# Neural-network predictions for materials that may not exist (not first-principles results)

[ML-r2SCAN] IrRhNiCr in Pmm2: mean sound velocity v_m = 3.4 km s⁻¹
[ML-r2SCAN] calcium carbodiimide in R-3m: electron polaron mass = 1.1 m_e
[ML-r2SCAN] Chevrel-phase Mo6YSe8: N(E_F) = 0.48 per eV per atom
[ML-r2SCAN] ordered Al0.5Ga0.5Be in P4/mmm: energy of cohesion = 3.3 eV/atom
[ML-r2SCAN] In7Cu2Ba6 in C2/m: ρλ product along the best axis = 20 ×10⁻¹⁶ Ω m²
[ML-r²SCAN shifted to the HSE06 gap] RbCO in I4/mmm: maximum theoretical PV efficiency for a 0.5-micrometer-thick absorber (direct absorption only) = 0 %
[ML-r2SCAN] NbCr2 in P-3m1: imaginary dielectric function ε_2 (interband only) at 1.5 eV = 37
[ML-r²SCAN+rVV10] AgLa4Br5 in C2/m: imaginary dielectric function ε_2 (interband only) at 2 eV = 4.8
[ML-r2SCAN] GaPdBaN in Cm: spectral width of the indefinite-permittivity range = 0.07 eV
[ML-r2SCAN] Co3Si6Sn8Ru2Rh5Se3 in I-4m2: visible transmittance T_vis at a film thickness of 10 nm = 23 %
[ML-r²SCAN+rVV10] rubidium trichlorostannate in P2_1/c: mean sound velocity v_m = 1.5 km s⁻¹
[ML-r2SCAN] InPt6Nb in P4/mmm: imaginary dielectric function ε_2 (interband only) at 5 eV = 7.5